Estimates, from a fitted model

# ML-estimated mean atomic volume [Å³ per atom]; ML-estimated thermal conductivity [W/mK]
IrSi5O2V4H6Cl is 11.80 2.9
Ba₃La₃Pb₂ClO₉ is 20.3 1.3
Ag2TeO3F2 [Pnma] is 14.35 1.2
ScZnInO₄ is 12.34 10
P₂Pb₂SO₁₀ is 13.25 1.3
Be2ClF3 is 14.45 4.7
Ti₃Ga₄O₁₂ is 10.90 3.9
ScLi₉Mo₆O₂₄ is 13.21 2.3
As₈C₃ is 19.42 12
Rb₂Ca₂Si₂O₇ is 15.16 1.7
K₃MnRuO₇ is 15.43 1.6
RhH5C2N2F6 [P21/c] is 10.74 1.6
Pd(BrO₃)₂ is 15.00 3.1
C₉IBrNF₅ is 15.46 1.6
SrTeRu₂O₈ is 12.59 3.4
C₈ClH₅N₂S is 11.77 2.4
AgBiPd₂O₄ is 13.91 2.5
SrCuVO₄F [P1, #1] is 12.60 1.9
RbNa₂CuCl₅ is 25.3 1.0
BaTl₂V₂FeO₈ is 15.93 1.5
Ba₂CaSO₆ is 14.04 2.7
V₄H₁₂C₃As₂O₁₀ is 9.63 2.1
KHoNiWS₆ [P2₁, #4] is 22.5 1.3
Ca₂Mg₁₇ is 25.3 49
CsTl3Mo2O8 is 20.2 0.9
Ca₄SbPO is 23.7 1.8
K4Sc2Si4O13 is 13.42 3.1
YH₅Se₁.₈₄S₀.₁₆O₈ is 11.41 1.3
HfAg₂MgSe₄ is 24.2 0.52
PrCuTe0.1Se1.9 is 22.5 0.9
As₄HIrO₁₂ is 12.42 3.7
La4Al7Ge5 is 21.7 11